Surrogate-model predictions for known or invented materials (not simulated directly)

## In0.3125Al0.25Ga0.4375As–MgS heterointerface, strained to InP (001)
ML-HSE06+SOC results
remark: this method failed a lab check
barrier height for electrons going from In0.3125Al0.25Ga0.4375As to MgS: 0.79 eV